Estimates, from a fitted model

# ML-estimated fundamental gap [electron volts]; ML-estimated total thermal conductivity [W m⁻¹ K⁻¹]; ML-estimated melting point [K]; ML-estimated bulk modulus B [GPa]; ML-estimated Debye temperature [K]
Co2.9Al0.1O4 1.64, 10.3, 1843, 220, 543
As2MoS6 [Pca21] 1.68, 3.15, 750, 17.2, 213
SrHgGeS4 3.01, 0.76, 1172, 40.7, 221
HHg2SO5 3.71, 1.29, 783, 54, 201
AgCu3TiS4 1.65, 1.06, 1225, 66, 286
Gd5Hf2H3O13 5.15, 1.85, 1939, 131, 381
Rb2HfI4Br2 2.67, 0.468, 965, 12.6, 114
CsAl0.09W1.91O6 3.06, 1.92, 1376, 88, 294
Dy(InO2)3 3.25, 7.4, 2227, 169, 408
Sm2MnCdS6 1.62, 1.07, 1416, 70, 264
Lu6Cr3Sb7O31 2.80, 3.75, 1929, 173, 457
CsBaRhS3 1.29, 0.87, 1244, 28.7, 182
Li3Ca9Nb5CoO24 2.71, 1.92, 1850, 122, 517
InGaCdSe4 2.12, 1.68, 1233, 37.1, 205
MgCu2SnS3.4Se0.6 1.58, 2.01, 1207, 65, 289
BaMn0.9Fe0.1O3 1.81, 2.09, 1741, 114, 393